Machine-learning estimates for materials that may not exist (not calculations)

ML-HSE06 run on SnHf4C3 in P63/mmc, no. 194 finished: predicted band-gap energy = 0.00 eV
ML-HSE06 run on CsRbAl6Ge2Sb4 in C2/c finished: predicted band-gap energy = 0.80 eV
ML-r²SCAN run on Sn3Cd2O8 in P63mc, no. 186 (remark: without LO-TO splitting) finished: ω_max(Γ) = 657 cm^-1
ML-r²SCAN run on Cu, tungsten dissolved at low concentration finished: solution enthalpy referenced to the pure solute element = 2.58 eV
ML-r2SCAN+rVV10 with HSE06 band edges run on InLuS3 in Cmc21, no. 36, substitutional zirconium on the lutetium site (Zr_Lu) (remark: further charges may be stable) finished: ε(0/+1) − Ev = 2.06 eV
ML-r²SCAN run on amorphous Zn55Ga37Hf8 oxide (remark: a learned potential made the glass) finished: DC dielectric constant = 13.0
ML-r2SCAN with HSE06's shift run on amorphous Ta53Sc39Al8 oxide (remark: a learned potential made the glass; this method failed a lab check) finished: predicted optical gap E_opt from Tauc extrapolation = 4.89 eV
ML-r2SCAN+rVV10 run on Pd(111)–1L Bi2Se3 interface finished: energy per unit area to separate the interface into unrelaxed slabs = 1.56 J/m^2
ML-r²SCAN run on MnRh2Ge in Fm-3m, no. 225, neutral vacant rhodium site (Va_Rh), Rh-rich finished: E_f = 0.69 eV
ML-r²SCAN run on Cu3Ni3Ge in C2/m, no. 12 finished: predicted band-gap energy = 0.00 eV
ML-r²SCAN run on Ga2Pt2Ba5O5 in P4/nmm, no. 129, (112) surface plane finished: electron work function = 1.87 eV
ML-r2SCAN+rVV10 run on Nb3SbS6 in R3m finished: predicted band-gap energy = 0.00 eV